Values estimated by a neural network for real and hypothetical materials (not first-principles results):

When monoclinic LiHBrCl (Cm) is calculated with ML-HSE06 hybrid DFT, the estimated energy band gap is 6.2 eV.

We ran ML-G0W0 with spin-orbit coupling on trigonal Sr<sub>2</sub>TeF<sub>2</sub> (P-3m1) and found that its estimated energy band gap is 3.9 eV.

When Al2Ag2TeSe2S (Cc) is calculated with ML-DD-RSH-CAM with spin-orbit coupling, the estimated energy band gap is 2.6 eV.

When rhombohedral BiSiTe<sub>3</sub> (R-3) is calculated with ML-HSE06 hybrid DFT, the estimated energy band gap is 1.2 eV.

When orthorhombic LaSbO<sub>4</sub> (Cmmm) is calculated with ML-G0W0 with spin-orbit coupling, the estimated energy band gap is 3.9 eV.

When Mg3ZnSi2 (Ibam) is calculated with ML-HSE06 hybrid DFT, the estimated energy band gap is 0.0 eV.

When rhombohedral LiTaSe<sub>2</sub> (R3m) is calculated with an ML model of an optimally tuned hybrid with spin-orbit coupling, the estimated energy band gap is 1.1 eV.

When Sr4ScPd3O12 (R-3m) is calculated with ML-HSE06 hybrid DFT, the estimated energy band gap is 0.0 eV.

We ran ML-HSE06 hybrid DFT on monoclinic La<sub>6</sub>Sn<sub>2</sub>C (P2<sub>1</sub>/c) and found that its estimated energy band gap is 0.0 eV.

When monoclinic SnC<sub>2</sub>O<sub>6</sub>H<sub>2</sub> (P2<sub>1</sub>/c) is calculated with ML-HSE06 hybrid DFT, the estimated energy band gap is 4.6 eV.

When triclinic Te<sub>4</sub>Pb<sub>5</sub>C<sub>2</sub>NF<sub>2</sub> (P1) is calculated with ML-HSE06 hybrid DFT, the estimated energy band gap is 0.7 eV.

When C9H8O4S (P-1) is calculated with ML-DD-r²SCANH with spin-orbit coupling, the estimated energy band gap is 5.2 eV.

When monoclinic CuNb(PO<sub>4</sub>)<sub>2</sub> (P2<sub>1</sub>/m) is calculated with ML-HSE06 hybrid DFT, the estimated energy band gap is 1.3 eV.

When tetragonal Ho<sub>6</sub>Pu<sub>4</sub>Te<sub>2</sub>I<sub>10</sub>Cl<sub>3</sub> (P-4m2) is calculated with ML-HSE06 hybrid DFT (remark: 4f levels left out), the estimated energy band gap is 0.0 eV.

When tetragonal Sc<sub>2</sub>MoN (P4mm) is calculated with ML-HSE06 hybrid DFT, the estimated energy band gap is 0.0 eV.

We ran ML-HSE06 hybrid DFT on BaAgPO4 (P21/c) and found that its estimated energy band gap is 4.0 eV.